# Approximate values from a learned model for real and hypothetical materials (not simulated directly)

CoPa2N4 (Fd-3m) / ML-DFT-HSE06 / predicted energy gap 2.01 eV